Output of a DFT surrogate for real and hypothetical materials (not simulated directly)

At the ML-r²SCAN level, tetragonal Pt₂Cu in I4/mmm, tetragonal shows a heat of formation of -0.11 eV per atom.
At the ML-HSE level, monoclinic KInGe₂O₆ in C2/c, monoclinic shows a heat of formation of -1.77 eV per atom.
According to ML-GGA-PBEsol, Sb6O in P-31m has a heat of formation of -0.17 eV per atom.
According to ML-r²SCAN+rVV10, Be2HOI in P21 has a heat of formation of -1.33 eV per atom.